Surrogate-model predictions

{"formula": "monoclinic HfO2", "sg": "P21/c", "case": "interstitial N next to interstitial N", "xc": "ML-estimated DFT-HSE06", "binding energy Eb (energy cost of separating the pair) for Fermi level at the host's own trapped hole's level [eV]": -1.76}
{"formula": "rhombohedral AlLaO3", "case": "Br_O-Fe_Al pair", "xc": "surrogate DFT-HSE06", "binding energy Eb (energy cost of separating the pair) for (Br_O–Fe_Al)[4+] formed from Br_O[2+] + Fe_Al[2+] [eV]": -0.04}